{"compound": "PdTe2/1L-MoS2 junction", "method": "ML-r2SCAN+rVV10", "unrelaxed separation energy per unit area [J/m2]": 0.28}
{"compound": "Ga5P3Te2S", "space_group": "Pmm2, #25", "method": "ML-HSE06", "electronic dielectric constant": 8.6}
{"compound": "Ba3ScNb2O9", "space_group": "P-3m1, #164", "system": "(11-21) slab", "method": "an ML model of the study of adsorption in HSE06 (starting from r2SCAN's structures)", "energy of adsorption of OH from the Heyd–Scuseria–Ernzerhof (HSE06) functional [eV]": -1.88}
{"compound": "LiAl3As2S2", "space_group": "P-4m2, #115", "system": "(001) slab", "method": "ML-r2SCAN+rVV10", "E_vac − E_VBM [eV]": 4.13}
{"compound": "monolayer MoSSe (S side down) on TiC(100)", "method": "ML-r2SCAN+rVV10 with HSE06 band edges", "remark": "this method failed a lab check", "n-SBH [eV]": 0.35}
{"compound": "monolayer BiOI on NiTe2", "method": "ML-r2SCAN+rVV10", "unrelaxed separation energy per unit area [J/m2]": 0.24}
{"compound": "Tl (0001)/Li3PO4 (110) (lithiophosphate type) stack", "method": "ML-r2SCAN+rVV10 with HSE06 band edges", "n-SBH [eV]": 4.40}
{"compound": "Ag2N4O11", "space_group": "C2/m, #12", "system": "at T = 300 K", "method": "ML-r2SCAN", "isotopically pure lattice thermal conductivity [W/m·K]": 0.70}
{"compound": "two-layer Pt2TlSe3", "method": "ML-r2SCAN+rVV10", "remark": "this method failed a lab check", "work of separation [J/m2]": 0.478}
{"compound": "amorphous Sb oxynitride with 21% N", "method": "an ML model of a learned potential", "volumetric mass density [g/cc]": 5.03}
{"compound": "K2Ga2Ag4SnS8", "space_group": "Fmm2, #42", "method": "ML-r2SCAN+rVV10", "formation energy [eV per atom]": -0.69}
{"compound": "Mn2Fe3Al", "space_group": "P6_3/mmc, #194", "system": "(10-11) slab", "method": "ML-r2SCAN", "γ_surf [J/m2]": 2.12}
{"compound": "SrCa15Y4In6Si6", "space_group": "P1, #1", "method": "ML-r2SCAN", "plasma energy ħω_p [eV]": 1.32}
{"compound": "I2Mo13", "space_group": "P-1, #2", "system": "(-111) slab", "method": "ML-r2SCAN", "work function [eV]": 4.03}
{"compound": "amorphous Zr80Ta11Zn9 oxide", "method": "ML-r2SCAN+rVV10", "remark": "a learned potential made the glass", "E-modulus [GPa]": 133}
{"compound": "Ba7O5(O2)2", "space_group": "P-1", "system": "(10-2) surface", "method": "ML-r2SCAN+U", "γ_surf [J/m2]": 0.49}
{"compound": "FeCo3C2", "space_group": "Pm, #6", "method": "ML-r2SCAN", "bulk modulus K [GPa]": 238}
{"compound": "WC-type ZrTe (10-11) on a tetragonal CuInSe2 (110) substrate", "method": "ML-r2SCAN+rVV10 with HSE06 band edges", "remark": "this method failed a lab check", "n-SBH [eV]": -0.10}
{"compound": "P4/mmm TaRu(111) on P-3m1 Er2O2Se(0001)", "method": "ML-r2SCAN+rVV10 with HSE06 band edges", "remark": "this method failed a lab check; 4f levels left out", "n-SBH [eV]": 1.15}
{"compound": "Ge4O3", "space_group": "P-43m, #215", "method": "ML-r2SCAN+rVV10", "estimated bandgap [eV]": 0.79}
{"compound": "YbPr7Te8O4", "space_group": "P3221", "system": "at 300 K", "method": "ML-r2SCAN+rVV10", "isotopically pure lattice thermal conductivity [W/m·K]": 1.35}
{"compound": "Mg6WN8Se", "space_group": "Pm", "system": "(10-1) surface", "method": "ML-r2SCAN", "γ_surf [J/m2]": 1.20}
{"compound": "amorphous As30Ge29Te41", "method": "ML-r2SCAN+rVV10", "remark": "a learned potential made the glass", "E-modulus [GPa]": 25.9}
{"compound": "Hg(PO3)I", "space_group": "Pnma", "method": "ML-r2SCAN+D4", "modulus of elasticity in shear [GPa]": 9.8}
{"compound": "monolayer h-BN on CoSi2(110)", "method": "ML-r2SCAN+rVV10", "unrelaxed separation energy per unit area [J/m2]": 0.32}
{"compound": "Rb4Mg3Cd3S8", "space_group": "C2", "method": "ML-r2SCAN+rVV10", "bulk modulus K [GPa]": 30.6}
{"compound": "CoSi2 (111)/1L-HfS2 junction", "method": "ML-r2SCAN+rVV10", "unrelaxed separation energy per unit area [J/m2]": 0.40}
{"compound": "ZnGa2TiN4", "space_group": "Pmn2_1, #31", "method": "ML-r2SCAN", "modulus of elasticity in shear [GPa]": 84}
{"compound": "cubic NaF (100)/rhombohedral KNdS2 (0001) interface", "method": "ML-r2SCAN+rVV10 with HSE06 band edges", "remark": "4f levels left out", "valence band offset Ev(NaF) − Ev(KNdS2) [eV]": -4.81}
{"compound": "Li3P7", "space_group": "P2_12_12_1, #19", "system": "selenium replacing phosphorus (Se_P), under the most favorable growth conditions for the defect", "method": "ML-r2SCAN with HSE06 band edges", "remark": "further charges may be stable", "formation energy (EF = Eg/2) [eV]": 2.06}
{"compound": "GdYH2O2", "space_group": "I-42d, #122", "system": "(116) slab", "method": "ML-r2SCAN", "γ_surf [J/m2]": 1.06}
{"compound": "Si-Al-Sr-O glass (cation ratio Si:Al:Sr = 76:17:7)", "method": "an ML model of a learned potential", "volumetric mass density [g/cc]": 2.42}